Machine-learning estimates, not calculations

Within estimated r2SCAN+rVV10, Pnma nickel germanide (001) deposited on Pnma diniobium carbide (201) is found to have an ideal work of separation (W_sep) of 3.68 J m-2.
Within estimated r2SCAN+rVV10, P63mc molybdenum mononitride (10-10) deposited on Fm-3m sodium chloride (110) (remark: this method failed a lab check: work of separation) is found to have an ideal work of separation (W_sep) of 1.18 J m-2.
the nickel(111)/ZrO2-terminated barium zirconate (001) interface was studied in estimated r2SCAN+rVV10 (remark: this method failed a lab check: a work of adhesion's change between two substrates), where its separation work equals 1.53 J m-2.
Within estimated r2SCAN+rVV10, Fm-3m silver(111) deposited on Fm-3m terbium nitride (100) (remark: this method failed a lab check: work of separation) is found to have an ideal work of separation (W_sep) of 1.24 J m-2.
the yttrium(0001)/Zr-terminated zirconium diboride (0001) interface was studied in estimated r2SCAN+rVV10 (remark: this method has passed no lab check, and failed one on pairs that react), where its separation work equals 2.95 J m-2.
Pnma iridium monosilicide (011) deposited on P42/mnm ruthenium dioxide (101) was studied in estimated r2SCAN+rVV10, where its ideal work of separation (W_sep) equals 2.19 J m-2.
Within estimated r2SCAN+rVV10, P4/mmm TaRu(110) deposited on Im-3m vanadium(110) is found to have an ideal work of separation (W_sep) of 5.12 J m-2.
Within estimated r2SCAN+rVV10, I4/mcm ditungsten boride (101) deposited on I-4 zinc gallium selenide (100) (remark: this method failed a lab check: work of separation) is found to have an ideal work of separation (W_sep) of 1.88 J m-2.
Within estimated r2SCAN+rVV10, P6322 Ni3N(0001) on Cmcm ScGe2(021) is found to have an ideal work of separation (W_sep) of 3.57 J m-2.
Within estimated r2SCAN+rVV10, P6422 tantalum disilicide (0001) deposited on P63/mmc chromium aluminum carbide (0001) is found to have an ideal work of separation (W_sep) of 5.65 J m-2.
Within estimated r2SCAN+rVV10, Fm-3m Rh2P(100) on Cmc21 BaZnF4(110) (remark: this method failed a lab check: work of separation) is found to have an ideal work of separation (W_sep) of 0.93 J m-2.
P21/m tantalum trisulfide (10-1) deposited on Pnma strontium indate (101) was studied in estimated r2SCAN+rVV10 (remark: this method failed a lab check: work of separation), where its ideal work of separation (W_sep) equals 0.42 J m-2.
Within estimated r2SCAN+rVV10, P4/mmm MnPd(001) on Cmcm CaAg(010) is found to have an ideal work of separation (W_sep) of 2 J m-2.
Within estimated r2SCAN+rVV10, Cmcm LaRh(010) on Pm-3m CsAu(110) (remark: this method failed a lab check: work of separation) is found to have an ideal work of separation (W_sep) of 0.87 J m-2.
the nickel(111)/Sr-terminated strontium molybdate(IV) (001) interface was studied in estimated r2SCAN+rVV10 (remark: this method has passed no lab check, and failed one on pairs that react), where its separation work equals 1.51 J m-2.
Fd-3m silicon(110) deposited on Pbcm thallium fluoride (001) was studied in estimated r2SCAN+rVV10, where its ideal work of separation (W_sep) equals 1.11 J m-2.
Within estimated r2SCAN+rVV10, Fd-3m LiGa(110) deposited on I4/mmm tungsten disilicide (101) is found to have an ideal work of separation (W_sep) of 1.94 J m-2.
Within estimated r2SCAN+rVV10, R-3m LiPb(11-20) deposited on P42/mnm V8N(100) is found to have an ideal work of separation (W_sep) of 2.43 J m-2.
Within estimated r2SCAN+rVV10, Pnma thallium(III) fluoride (101) deposited on Fm-3m potassium iodide (110) is found to have an ideal work of separation (W_sep) of 0.54 J m-2.
Within estimated r2SCAN+rVV10, Im-3m tungsten(110) deposited on Fd-3m LuRh2(100) is found to have an ideal work of separation (W_sep) of 4.72 J m-2.
Within estimated r2SCAN+rVV10, P63/mmc Ti2GaN(0001) deposited on Fm-3m actinium(111) is found to have an ideal work of separation (W_sep) of 2.6 J m-2.
Within estimated r2SCAN+rVV10, the scandium(0001)/baddeleyite-structured hafnium oxide (−111) interface (remark: this method failed a lab check: a work of adhesion's change between two substrates) is found to have a separation work of 2.24 J m-2.
R-3c aluminum fluoride (01-12) deposited on P-3m1 magnesium iodide (0001) was studied in estimated r2SCAN+rVV10, where its ideal work of separation (W_sep) equals 0.16 J m-2.
Pnma nickel monosilicide (001) deposited on Fm-3m thorium dioxide (111) was studied in estimated r2SCAN+rVV10 (remark: this method failed a lab check: work of separation), where its ideal work of separation (W_sep) equals 1.46 J m-2.